ML estimates

At the ML-r2SCAN level, the (101) surface of CaBe5P4 (P2_1/c, #14) (from the bulk band edges) shows an ionization energy of 4.1 eV.
According to ML-r2SCAN+U, the (100) surface of ZrScO4 (I4_1/a, #88) (from the bulk band edges) has an ionization energy of 7.0 eV.
According to ML-r2SCAN, the (201) surface of NaBa3IrO6 (C2/c, #15) (from the bulk band edges) has an ionization energy of 2.4 eV.
According to ML-r2SCAN+rVV10, the (110) surface of PdSe2 (P2_1/c, #14) (from the bulk band edges) has an ionization energy of 5.4 eV.